Rough figures, taken from calculations and perturbed at random

Crystal; System; Method; Hopping barrier for long-range diffusion (in all three dimensions) [eV]
zinc-blende BAs; interstitially diffusing Hf in the 0 charge state; approximate r2SCAN; 2.82